# Predictions of a model fitted to DFT for possibly hypothetical materials

ML-r²SCAN predicts that Si3GeOs2Pt6 in Cmm2 has a density of 15.9 g/cm³.

ML-r²SCAN predicts that Li2MoF6 in P42/mnm has a vibrational free energy (298 K) of 25 meV/atom.